Estimated by a model fitted to DFT

Q: What does ML-estimated r²SCAN+rVV10 give for cubic titanium carbide (100) on top of wurtz-kesterite Ag$_2$ZnSiS$_4$(010) (remark: this method failed a lab check: work of separation)?
A: The separation work is 0.85 J/m².

Q: What does ML-estimated r²SCAN+rVV10 give for Fm-3m Pt(111) on P63/mmc Os(10-10)?
A: The separation work is 5.17 J/m².